Q: What does ML-r2SCAN+rVV10 shifted to the HSE06 gap give for C4H5N2O3Bi [P21/c]?
A: The Abbe number is 24.

Q: What does ML-r2SCAN+rVV10 shifted to the HSE06 gap give for Si15H8OI4 [No. 40]?
A: The Abbe number is 7.